{"compound": "KSnAsS5", "space_group": "Pbam", "method": "ML-r²SCAN+rVV10 shifted to the HSE06 gap", "direct optical absorption onset E_onset at 10 μm⁻¹ [eV]": 3.39}
{"compound": "orthorhombic CsEuS4Sn", "space_group": "P212121", "method": "ML-r²SCAN+rVV10", "vibrational energy at 0 K [meV/atom]": 30.7}
{"compound": "orthorhombic O4ScTa", "space_group": "Cmmm", "method": "ML-HSE06 hybrid DFT", "predicted band gap with SOC [eV]": 4.26}
{"compound": "hexagonal Ni3Pt2Sc3", "space_group": "P-62m", "method": "ML-r2SCAN meta-GGA", "solar energy absorption of an opaque layer [%]": 38.5}